These calculated values have been blurred a little, so none is exact

| Compound | Symmetry | Case | Theory | Migration barrier (in all three dimensions) [eV] |
|---|---|---|---|---|
| InP | F-43m | Au migration by the interstitial mechanism, zinc-blende, charge +1 | approximate HSE06 | 0.6 |